- β-Al0.75In0.5Ga0.75O3/β-Al1.25In0.25Ga0.5O3 on β-Al1.5Ga0.5O3(010): an ML model of a dielectric-dependent hybrid + spin-orbit coupling (remark: this method failed a lab check) conduction band discontinuity ΔEc (positive if higher in β-Al₁.₂₅In₀.₂₅Ga₀.₅O₃) 0.9 eV
- bilayer of LuOI: ML-r²SCAN+rVV10 (remark: this method failed a lab check) separation energy per unit area 0.26 J m-2
- Sn-terminated CaSnO₃(010)/In(101) interface: ML-r²SCAN+rVV10 (remark: this method failed a lab check) interface separation energy 1.1 J m-2
- La₂TiWO₇Cl₂ in Imm2, No. 44: ML-r2SCAN meta-GGA (remark: without LO-TO splitting) ω_max(Γ) 931 cm^-1
- SrCr(PO₄)₂ in C2/m, No. 12, temperature: 300 K: ML-r²SCAN+U lattice thermal conductivity κl in the absence of isotopic disorder 3 W/(m·K)
- a-Si₀.₈₈Sr₀.₁₂O₁.₇₁₆N₀.₁₁: ML-r²SCAN+rVV10 (remark: a learned potential made the glass) density ρ 2.6 g/cm3
- Zn₄MoN₄ in P1, No. 1, zinc–molybdenum anti-site defect pair, charge: 0: ML-r2SCAN meta-GGA defect formation energy E_form of a closely spaced antisite pair 2.3 eV
- ZrInGeAs in P4/nmm, No. 129, (001) face: ML-r2SCAN meta-GGA E_surf 0.5 J m-2
- GaSiS₃ in P3̄1m, No. 162: ML-r²SCAN+rVV10 (remark: without LO-TO splitting) ω_max(Γ) 592 cm^-1
- Al₀.₀₆₂₅Ga₀.₉₃₇₅P₀.₆₈₇₅Sb₀.₃₁₂₅/ZnSe heterojunction, strained to InP (001): ML-HSE06 + spin-orbit coupling (remark: this method failed a lab check) valence band discontinuity ΔEv (positive if higher in Al₀.₀₆₂₅Ga₀.₉₃₇₅P₀.₆₈₇₅Sb₀.₃₁₂₅) 1.0 eV
- Sc2ZrTa2C4 in R-3m: ML-r2SCAN meta-GGA enthalpy of formation -0.8 eV/atom
- pyrochlore La₂Sn₂O₇(100)/tetragonal Ba₃SiO₅(112): ML-r²SCAN+rVV10 with HSE06 band edges valence band discontinuity ΔEv (positive if higher in La₂Sn₂O₇) -1.2 eV
- Ca₂BiGaO₆ in P2₁/c, No. 14: ML-r2SCAN meta-GGA hole eff. mass 3.2 m_e
- NiPd₆Si in Fm3̄m, No. 225: ML-DFT (PBEsol) bulk modulus B0 202 GPa
- Cd₂MnSe₃ in P1̄, No. 2: ML-HSE06 hybrid DFT high-frequency relative permittivity 5.8
- AlP(110) covered by PtIn₂: ML-r²SCAN with HSE06 band edges (remark: this method failed a lab check) electron injection barrier 1.0 eV
- Nd2Er2Co8Ge2B3 in Pmm2: ML-r2SCAN meta-GGA plasma frequency 2.0 eV
- Pnma TcP3(100) on Pm-3m NiAl(111): ML-r²SCAN+rVV10 (remark: this method failed a lab check) work of separation per unit area 2.9 J m-2
- In₀.₅₆₂₅Ga₀.₄₃₇₅As₀.₈₇₅P₀.₁₂₅/Al₀.₉₃₇₅Ga₀.₀₆₂₅As₀.₅P₀.₃₇₅Sb₀.₁₂₅ heterojunction, strained to GaAs (110): ML-HSE06 + spin-orbit coupling (remark: this method failed a lab check) valence band discontinuity ΔEv (positive if higher in In₀.₅₆₂₅Ga₀.₄₃₇₅As₀.₈₇₅P₀.₁₂₅) 0.6 eV
- CuCa₄O₅ in P1̄, No. 2: ML-r²SCAN+U shear modulus G 71 GPa
- cubic BAs(111)B covered by rhombohedral Ti₈C₅(011̄2): ML-r²SCAN+rVV10 with HSE06 band edges (remark: this method failed a lab check) electron injection barrier 1.2 eV
- a-Ge (ρ = 2.834 g/cm³): ML-r²SCAN+rVV10 (remark: a learned potential made the glass) Young's modulus (Y) 115 GPa
- Na4LaBi3Se8 in R-3m: ML-r2SCAN meta-GGA static dielectric constant ε0 40
- tetragonal ZrO₂(001) covered by tetragonal YSi₂(001): ML-r²SCAN+rVV10 with HSE06 band edges (remark: this method failed a lab check) electron injection barrier 1.0 eV
- TaCo₂As₃ in Pnma, No. 62: ML-r2SCAN meta-GGA shear modulus G 76 GPa
- Y4Sn9As3N7 in P-43m, (110) surface: ML-RPBE Ead of H using RPBE -0.6 eV
- NiPd₂Te₂ in I4/mmm, No. 139, neutral Te vacancy (VTe), Te-rich: ML-r2SCAN meta-GGA defect formation energy 1.8 eV
- amorphous As19Ge18Te63: ML-r²SCAN+rVV10 (remark: a learned potential made the glass) Young's modulus (Y) 20 GPa
- Ti₆Mn₃Nb₃NiC₁₃ in Amm2, No. 38: ML-r2SCAN meta-GGA shear modulus G 172 GPa
- Rb₂NaAl₆F₂₁ in C2, No. 5: ML-r2SCAN meta-GGA hole eff. mass 20 m_e
- InP0.625Sb0.375/In0.1875Al0.8125As on InP(001): ML-HSE06 + spin-orbit coupling (remark: this method failed a lab check) conduction band discontinuity ΔEc (positive if higher in In₀.₁₈₇₅Al₀.₈₁₂₅As) 0.5 eV
- ReRuAl in P4mm, No. 99, (001) face: ML-DFT (PBEsol) E_surf 2.7 J m-2